ML-r2SCAN+U gives Sr2CoPd3(AsO4)6 (P1) a bulk modulus under hydrostatic loading of 65 GPa.
ML-r2SCAN predicts that AuRhSn (P4/nmm) has a bulk modulus under hydrostatic loading of 141 GPa.
ML-r2SCAN gives InCd2SnBi4 (Cm) a bulk modulus under hydrostatic loading of 39 GPa.
ML-r2SCAN gives AuRuCoCu (P-1) a bulk modulus under hydrostatic loading of 180 GPa.
ML-r2SCAN gives Pd2TaIn (P4/mmm) a bulk modulus under hydrostatic loading of 170 GPa.
ML-r2SCAN predicts that Ni3Ir2P3 (I4/mmm) has a bulk modulus under hydrostatic loading of 221 GPa.
ML-r2SCAN predicts that CaCIn3 (Pm-3m) has a bulk modulus under hydrostatic loading of 67 GPa.
ML-r2SCAN gives Zn4Ta5Ga (P4/mmm) a bulk modulus under hydrostatic loading of 166 GPa.